Machine-learning estimates, not calculations

* B20 PdGa(110) deposited on fcc Pd(111): ML-estimated r2SCAN+rVV10 work of separation 3.87 J m⁻²
* α2-Ti3Al(10-10) deposited on delafossite PtCoO2(01-12): ML-estimated r2SCAN+rVV10 work of separation 4.2 J m⁻²
* bcc Ra(110) deposited on trigonal PtSe2(0001): ML-estimated r2SCAN+rVV10 work of separation 1.11 J m⁻²
* TaN(10-10) (P-6m2) deposited on hexagonal LaGa2(0001): ML-estimated r2SCAN+rVV10 work of separation 2.79 J m⁻²